Properties predicted by machine learning for materials that may not exist

* barium hexafluorotitanate (10-10) on top of SrMg<sub>2</sub>N<sub>2</sub>(10-11), fit 2: ML-r2SCAN+rVV10 (remark: this method failed a lab check) work of separation 0.6 J/m²
* boron arsenide (111)B on top of gallium phosphide (110): ML-r2SCAN+rVV10 (remark: this method failed a lab check) work of separation 1.3 J/m²
* cubic gallium nitride (110) on top of lanthanum tristannide (100): ML-r2SCAN+rVV10 (remark: this method failed a lab check) work of separation 1.7 J/m²
* Co<sub>2</sub>MnSi(110) on top of InGaSb<sub>2</sub>(100) [zincblende (110)]: ML-r2SCAN+rVV10 (remark: this method failed a lab check) work of separation 1.9 J/m²
* ilmenite-type calcium stannate (0001) on top of ruthenium diarsenide (010): ML-r2SCAN+rVV10 (remark: this method failed a lab check) work of separation 0.4 J/m²
* Fm-3m MgO(100) on I-42m Zr3GeO8(101): ML-r2SCAN+rVV10 (remark: this method failed a lab check) work of separation 1.3 J/m²
* tin dioxide (100) on top of Bi<sub>4</sub>Se<sub>3</sub>(0001): ML-r2SCAN+rVV10 (remark: this method failed a lab check) work of separation 0.4 J/m²
* cubic lanthanum aluminate (110) on top of yttrium orthoaluminate (100), fit 2: ML-r2SCAN+rVV10 (remark: this method failed a lab check) work of separation 3.6 J/m²
* barium peroxide (001) on top of Y<sub>6</sub>WO<sub>12</sub>(11-20): ML-r2SCAN+rVV10 (remark: this method failed a lab check) work of separation 0.8 J/m²
* yttrium oxide (110) on top of tin monosulfide (100): ML-r2SCAN+rVV10 (remark: this method failed a lab check) work of separation 0.8 J/m²
* InGaP<sub>2</sub>(100) [zincblende (110)] on top of rubidium bromide (100): ML-r2SCAN+rVV10 (remark: this method failed a lab check) work of separation 0.2 J/m²
* thallium bismuth sulfide (01-12) on top of potassium lanthanum sulfide (10-14): ML-r2SCAN+rVV10 (remark: this method failed a lab check) work of separation 0.6 J/m²
* P212121 BaSiO3(001) on I4/mmm Sr3Ti2O7(001): ML-r2SCAN+rVV10 (remark: this method failed a lab check) work of separation 0.8 J/m²
* R-3m NaYS2(0001) on P21/m TiS3(10-1): ML-r2SCAN+rVV10 (remark: this method failed a lab check) work of separation 0.3 J/m²
* CuAu(101) on top of antimony triiodide (01-12): ML-r2SCAN+rVV10 (remark: this method failed a lab check) work of separation 0.7 J/m²
* cobalt disilicide (111) on top of indium monoselenide (0001) [P-6m2]: ML-r2SCAN+rVV10 (remark: this method failed a lab check) work of separation 0.3 J/m²
* magnesium telluride (10-10) on top of arsenic telluride (100): ML-r2SCAN+rVV10 (remark: this method failed a lab check) work of separation 0.2 J/m²
* Co<sub>2</sub>MnSi(111) on top of hexagonal silicon nitride (10-10): ML-r2SCAN+rVV10 (remark: this method failed a lab check) work of separation 3.2 J/m²
* BaCu<sub>2</sub>S<sub>2</sub>(100) on top of gadolinium stannate (110): ML-r2SCAN+rVV10 (remark: this method failed a lab check) work of separation 1.1 J/m²
* tungsten mononitride (0001) on top of zirconium carbide (100): ML-r2SCAN+rVV10 (remark: this method failed a lab check) work of separation 4.3 J/m²
* Pmmn Cu3Sn(100) on P63cm GdInO3(10-10): ML-r2SCAN+rVV10 (remark: this method failed a lab check) work of separation 1.2 J/m²
* palladium monosilicide (111) on top of SrCu<sub>2</sub>O<sub>2</sub>(100): ML-r2SCAN+rVV10 (remark: this method failed a lab check) work of separation 1.8 J/m²
* Pnma Ni2Ge(001) on P63mc ZnO(10-10): ML-r2SCAN+rVV10 (remark: this method failed a lab check) work of separation 1.9 J/m²
* lead fluorobromide (001) on top of hexagonal cadmium telluride (11-20), fit 4: ML-r2SCAN+rVV10 (remark: this method failed a lab check) work of separation 0.2 J/m²